Surrogate-model predictions

ML-predicted r2SCAN+rVV10 run on ScB2(11-20) deposited on WC(10-10) finished: work of separation = 4.3 J/m²
ML-predicted r2SCAN+rVV10 run on Ti2O3(11-20) deposited on hexagonal NbN(10-10) finished: work of separation = 2.47 J/m²
ML-predicted r2SCAN+rVV10 run on ZnGa2O4(111) deposited on SrZnO2(001) finished: work of separation = 2.03 J/m²
ML-predicted r2SCAN+rVV10 run on K(110) on top of Nb2O5(110) (B-type pentoxide type) (remark: this method failed a lab check: a work of adhesion's change between two substrates) finished: work of separation = 1.35 J/m²
ML-predicted r2SCAN+rVV10 run on SrMg(110) deposited on ZnSe(100) (remark: this method failed a lab check: work of separation) finished: work of separation = 1.5 J/m²
ML-predicted r2SCAN+rVV10 run on ZrTe3(001) deposited on ErAs(100) finished: work of separation = 0.63 J/m²
ML-predicted r2SCAN+rVV10 run on HfIr3(100) deposited on orthorhombic perovskite BaTiO3(100) (remark: this method failed a lab check: work of separation) finished: work of separation = 3.44 J/m²
ML-predicted r2SCAN+rVV10 run on CaIr2P2(10-10) deposited on SrS(100) finished: work of separation = 0.93 J/m²